# Surrogate-model predictions for materials that may not exist (not calculations)

crystal	space group	functional	predicted bandgap energy [eV]
F6 Sb1 Te2	#2	ML-r2SCAN+rVV10	0.68
Ba3Sr2I5Br5	R-3m	ML-r2SCAN+rVV10	4.18